ML-r²SCAN with hybrid band edges predicts that a Si channel with an amorphous Nb2O5 dielectric (remark: a learned potential made the glass; this method failed a lab check) has an electron barrier of 0.17 eV.